Task: estimate the ML-DFT (r2SCAN) result for Al$_{2}$Bi$_{2}$CdO$_{7}$ (R32).
Answer: ε$_{∞}$ 3.73

Task: estimate the ML-r2SCAN+U result for K6Co2O7 (P21/c).
Answer: m$_{e}$* 35 m0

Task: estimate the ML-r2SCAN+rVV10 with HSE06 band edges result for W (110) bonded to AlF$_{3}$ (11$\bar{2}$0).
Answer: barrier height Φ$_{Bn}$ 3.05 eV

Task: estimate the ML-hybrid DFT (HSE06) result for Ti$_{3}$N$_{4}$ (I$\bar{4}$3d).
Answer: ε$_{∞}$ 13.5

Task: estimate the ML-r2SCAN with HSE06 band edges result for a Ni$_{4}$B$_{3}$/c-BN (001) stack (remark: this method failed a lab check).
Answer: barrier height Φ$_{Bn}$ 3.11 eV

Q: What does ML-hybrid DFT (HSE06) give for a (010) slab of NiKF$_{3}$ (Cmcm) (from the bulk band edges)?
A: The ionization potential is 6.21 eV.

Task: estimate the ML-r2SCAN+U and HSE06 result for MnZrLa$_{2}$O$_{6}$ (R$\bar{3}$).
Answer: ε$_{s}$ 36.7

Q: What does ML-r2SCAN+rVV10 with HSE06 band edges give for the Ta$_{2}$Se/1L-HfSe$_{2}$ contact (remark: this method failed a lab check)?
A: The barrier height Φ$_{Bn}$ is 0.18 eV.

Task: estimate the ML-r2SCAN+D3 result for glassy copper-gallium-tellurium-sulfur (51 at.% Cu, 7 at.% Ga, 21 at.% Te and 21 at.% S) (remark: a learned potential made the glass).
Answer: predicted energy gap excluding band tails 1.67 eV

Task: estimate the ML-DFT-PBEsol result for a (110) slab of Pt$_{8}$La$_{2}$As (P4/mmm).
Answer: vacuum work function 4.30 eV

Task: estimate the ML-r2SCAN+rVV10 with HSE06 band edges result for Au(001) on SnO2(110) (rutile structure).
Answer: barrier height Φ$_{Bn}$ -0.04 eV

Q: What does ML-DFT (r2SCAN) give for TiGeF6 (Aem2)?
A: The ε$_{∞}$ (r2SCAN) is 2.76.

Q: What does ML-r2SCAN with HSE06 band edges give for a missing Cu atom ($\mathrm{V_{Cu}}$) in Al$_{2}$CuCa$_{2}$P$_{3}$ (P6$_{3}$/mmc) (remark: further charges may be stable)?
A: The (0/1-) CTL above the VBM is 0.02 eV.

Task: estimate the ML-r2SCAN with HSE06 band edges result for a Pt$_{2}$Si/AlN (0001) stack (remark: this method failed a lab check).
Answer: barrier height Φ$_{Bn}$ 2.96 eV

Task: estimate the ML-r2SCAN+rVV10 with HSE06 band edges result for cubic ZnTe (110) deposited on orthorhombic SrCaGe (100).
Answer: valence band discontinuity ΔE$_{v}$ (positive if higher in ZnTe) -0.88 eV

Task: estimate the ML-DFT (r2SCAN) result for the Sn impurity in Al at T = 450 K.
Answer: grain-boundary segregation free energy ΔG$_{seg}$ -0.67 eV

Q: What does ML-DFT (r2SCAN) give for BaMg$_{3}$C$_{4}$O$_{12}$ (R32)?
A: The formation enthalpy is -2.24 eV atom⁻¹.

Task: estimate the ML-DFT (r2SCAN) result for Be$_{8}$Na$_{5}$RbO$_{11}$ (P$\bar{1}$) (remark: without LO-TO splitting).
Answer: highest optical phonon frequency at Γ 1103 cm-1

Task: estimate the ML-r2SCAN with HSE06's shift result for amorphous Zr47Cu33In20 oxide (remark: a learned potential made the glass; this method failed a lab check).
Answer: predicted Tauc gap energy E$_{T}$ 3.94 eV

Task: estimate the ML-r2SCAN+rVV10 result for TiAl (101) bonded to NiSi$_{2}$ (111) (remark: this method failed a lab check).
Answer: reversible work per unit area to separate the interface into two free surfaces 2.94 J/m²

Q: What does ML-r2SCAN+rVV10 give for C$_{12}$H$_{20}$Cl$_{2}$O (P2$_{1}$)?
A: The predicted bandgap is 4.70 eV.

Task: estimate the ML-DFT (r2SCAN) result for the (10-11) surface of Sr2YAsO6 (R-3).
Answer: ionization potential 3.81 eV

Task: estimate the ML-RPBE result for a (20$\bar{2}$3) slab of SnCo$_{3}$Nb$_{2}$ (P6$_{3}$/mmc).
Answer: ΔE_CH$_{3}$* (RPBE) 0.27 eV

Q: What does ML-DFT (r2SCAN) give for a crystalline NbTaC$_{2}$/a-Al$_{2}$O$_{3}$ stack (remark: a learned potential made the glass; this method failed a lab check)?
A: The effective work function is 3.92 eV.